# Approximate values from a learned model for possibly hypothetical materials

[ML-r2SCAN+rVV10] Pm-3m LaAlO3(110) on P63/mmc BN(0001) (remark: this method failed a lab check): work of separation = 0.36 J/m²
[ML-r2SCAN+rVV10] interface between Pt(111) and B-terminated MoB2(0001) (remark: this method failed a lab check): work of separation = 3.76 J/m²
[ML-DFT (r2SCAN)] orthorhombic Ta14NbV (Cmmm): formation energy = 0.02 eV/atom
[ML-hybrid DFT (HSE06)] InTaO4 (P2/c), W on Ta's site (remark: further charges may be stable): transition level above valence band (+1/0) = 3.94 eV
[ML-HSE06 + spin-orbit coupling] junction between InP0.25As0.75 and InP on a (001) AlSb substrate (remark: this method failed a lab check): electron barrier from the first layer into the second = 0.35 eV
[ML-HSE06 + spin-orbit coupling] junction between GaSb0.375As0.625 and Hg0.5Mg0.5S0.875Se0.125 on a (001) InP substrate (remark: this method failed a lab check): electron barrier from the first layer into the second = -0.36 eV
[ML-DFT (r2SCAN)] monoclinic FrSc10Te12 (P2/m): shear modulus = 23.5 GPa
[ML-r2SCAN with HSE06's shift] non-crystalline Al0.67In0.15Zn0.09Ga0.09O1.455 (remark: a learned potential made the glass; this method failed a lab check): predicted Tauc gap = 3.88 eV
[ML-DFT (r2SCAN)] trigonal AcAlNpO6 (11-22) (P312), from the bulk band edges: ionization potential = 5.99 eV
[an ML model of a learned potential] non-crystalline Ga0.45Ge0.23Si0.12As0.2: density = 4.71 g/cm³
[ML-r2SCAN+rVV10 with HSE06 band edges] ZrS3 monolayer on a TaC(100) electrode (remark: this method failed a lab check): electron barrier = 0.01 eV
[ML-r2SCAN on a learned potential's paths] wurtzite-stannite Cu2ZnSiS4, copper vacancy diffusion, ion charge: 1, path: the easiest: migration barrier = 0.89 eV